Surrogate-model predictions for real and hypothetical materials (not calculations)

crystal & theory & remark & electron barrier from the first layer into the second [eV] \\
\hline
junction between AlAs and Si$_{1-x}$Ge$_x$ (x = 0.21875), (001) orientation, at the in-plane lattice constant of Si$_{0.75}$Ge$_{0.25}$ & ML-HSE06 + spin-orbit coupling & this method failed a lab check & -0.13 \\
junction between Al$_x$Ga$_{1-x}$As (x = 0.1875) and AlAs$_{1-x}$P$_x$ (x = 0.3125), (001) orientation, at the in-plane lattice constant of GaAs & ML-HSE06 + spin-orbit coupling & this method failed a lab check & -0.19 \\
junction between In$_{0.0625}$Al$_{0.9375}$As$_{0.5}$P$_{0.5}$ and Al$_x$Ga$_{1-x}$As (x = 0.9375), (001) orientation, at the in-plane lattice constant of ZnSe & ML-HSE06 + spin-orbit coupling & this method failed a lab check & 0.20 \\
junction between InP and Cd$_{0.9375}$Mg$_{0.0625}$S$_{0.875}$Te$_{0.125}$, (001) orientation, at the in-plane lattice constant of InP & ML-HSE06 + spin-orbit coupling & this method failed a lab check & -0.14 \\
junction between AlP and Al$_x$Ga$_{1-x}$As (x = 0.125), (001) orientation, at the in-plane lattice constant of AlP & ML-HSE06 + spin-orbit coupling & this method failed a lab check & 0.55 \\
junction between Al$_x$Ga$_{1-x}$Sb (x = 0.5) and In$_{0.875}$Al$_{0.0625}$Ga$_{0.0625}$As, (001) orientation, at the in-plane lattice constant of GaSb & ML-HSE06 + spin-orbit coupling & this method failed a lab check & -1.23 \\
junction between Al$_{0.25}$Ga$_{0.75}$As$_{0.9375}$P$_{0.0625}$ and Ge, (001) orientation, at the in-plane lattice constant of ZnS & ML-HSE06 + spin-orbit coupling & this method failed a lab check & -0.20 \\
junction between Cd$_{0.875}$Mg$_{0.125}$S$_{0.75}$Te$_{0.25}$ and InSb, (001) orientation, at the in-plane lattice constant of GaSb & ML-HSE06 + spin-orbit coupling & this method failed a lab check & 0.17 \\
junction between Al$_{0.625}$Ga$_{0.375}$As$_{0.6875}$P$_{0.3125}$ and In$_{0.8125}$Al$_{0.1875}$As$_{0.0625}$P$_{0.9375}$, (110) orientation, at the in-plane lattice constant of InP & ML-HSE06 + spin-orbit coupling & this method failed a lab check & -0.11 \\
Al0.4375Ga0.5625Sb/GaSb on In0.8125Ga0.1875As(001) & ML-HSE06 + spin-orbit coupling & this method failed a lab check & -0.20 \\
junction between ZnS$_{1-x}$Te$_x$ (x = 0.125) and Ge, (001) orientation, at the in-plane lattice constant of GaAs & ML-HSE06 + spin-orbit coupling & this method failed a lab check & -0.11 \\
In0.5625Al0.0625Ga0.375As/In0.3125Ga0.6875As on Ge(001) & ML-HSE06 + spin-orbit coupling & this method failed a lab check & 0.06 \\